Predictions of a model fitted to DFT for materials that may not exist:

When orthorhombic RhAsO4 (Imma) is calculated with ML-r2SCAN+U, the vib. free energy (200 K) is 73.3 meV per atom.